Approximate values: calculated results with some random noise added.

Turning to a pair made of a gallium substitutional on aluminum and a vacant nitrogen site (Ga(Al)–Vac(N)) in w-AlN, the approximate DFT-HSE06 complex binding energy for neutral defects (isolated defects minus complex) amounts to 1.0 eV.
The approximate DFT-HSE06 functional places the complex binding energy for neutral defects (isolated defects minus complex) for a pair made of a carbon substitutional on sulfur and a rhenium substitutional on molybdenum (C(S)–Re(Mo)) in molybdenite (MoS2) (P6_3/mmc) (remark: the donor level of Re_Mo is probably too deep) at about 1.02 eV.
The approximate DFT-HSE06 data give the complex binding energy for neutral defects (isolated defects minus complex) for a pair made of a magnesium substitutional on gallium and a vacant arsenic site (Mg(Ga)–Vac(As)) in zinc blende GaAs (F-43m) (remark: v_As can rearrange into a lower defect) as 1.5 eV.
Property: complex binding energy for neutral defects (isolated defects minus complex); system: a pair made of a silicon substitutional on hafnium and interstitial fluorine (Si(Hf)–F(i)) in baddeleyite-type HfO2 (remark: the host may rearrange around Si_Hf–F_i(0); Si_Hf–F_i can rearrange into a lower defect; the host may rearrange around F_i(0); F_i can rearrange into a lower defect); approximate DFT-HSE06 value: about 0.5 eV.
Turning to a pair made of a tin substitutional on gallium and a zinc substitutional on gallium (Sn(Ga)–Zn(Ga)) in zinc blende GaAs (F-43m), the approximate DFT-HSE06 complex binding energy for neutral defects (isolated defects minus complex) amounts to 1.27 eV.
What does approximate DFT-HSE06 give for the complex binding energy for neutral defects (isolated defects minus complex) of a pair made of a beryllium substitutional on gallium and a calcium substitutional on gallium (Be(Ga)–Ca(Ga)) in hexagonal GaN? about 0.70 eV.
The approximate DFT-HSE06 result for the complex binding energy for neutral defects (isolated defects minus complex) of a pair made of antisite arsenic on the boron sublattice and a beryllium substitutional on boron (As(B)–Be(B)) in zinc blende BAs is about 1.76 eV.
Estimated complex binding energy for neutral defects (isolated defects minus complex) for a pair made of substitutional carbon and interstitial nickel (C(Si)–Ni(i)) in c-Si (approximate DFT-HSE06): about 0.09 eV.
For a pair made of substitutional aluminum and substitutional arsenic (Al(Si)–As(Si)) in c-Si, we find the approximate DFT-HSE06 complex binding energy for neutral defects (isolated defects minus complex) to be about 2.18 eV.
[approximate DFT-HSE06] The complex binding energy for neutral defects (isolated defects minus complex) for a pair made of an aluminum substitutional on zirconium and a lanthanum substitutional on hafnium (Al(Zr)–La(Hf)) in ordered Hf0.5Zr0.5O2 (Pc, alloy in an ordered configuration) (remark: the host may rearrange around Al_Zr–La_Hf(0)) is 1.3 eV.
For the complex binding energy for neutral defects (isolated defects minus complex) of a pair made of a carbon substitutional on sulfur and a niobium substitutional on tungsten (C(S)–Nb(W)) in 2H-WS2, approximate DFT-HSE06 yields about -0.24 eV.
For the complex binding energy for neutral defects (isolated defects minus complex) for a pair made of a vacant oxygen site and interstitial hydrogen (Vac(O)–H(i)) in ordered Hf0.5Zr0.5O2 (Pc, alloy in an ordered configuration) (remark: the atom fills the vacancy), the approximate DFT-HSE06 value is about 2.40 eV.
[approximate DFT-HSE06] The complex binding energy for neutral defects (isolated defects minus complex) for a pair made of substitutional carbon and interstitial hydrogen (C(Si)–H(i)) in diamond cubic Si (Fd-3m) is 0.59 eV.
This section concerns a pair made of a nitrogen substitutional on oxygen and a silicon substitutional on zirconium (N(O)–Si(Zr)) in monoclinic ZrO2, whose complex binding energy for neutral defects (isolated defects minus complex) in approximate DFT-HSE06 is about 0.5 eV.
If you need the complex binding energy for neutral defects (isolated defects minus complex) for a pair made of a magnesium substitutional on aluminum and a magnesium substitutional on aluminum (Mg(Al)–Mg(Al)) in α-Al2O3 (R-3c), approximate DFT-HSE06 gives 0.17 eV.
According to approximate DFT-HSE06, the complex binding energy for neutral defects (isolated defects minus complex) for a pair made of substitutional arsenic and substitutional phosphorus (As(Si)–P(Si)) in Si-I equals about 0.31 eV.
For the complex binding energy for neutral defects (isolated defects minus complex) for a pair made of a phosphorus substitutional on silicon and a vacant silicon site (P(Si)–Vac(Si)) in 4H-SiC (remark: P_Si–v_Si can rearrange into a lower defect; v_Si can rearrange into a lower defect), the approximate DFT-HSE06 value is about 2.2 eV.
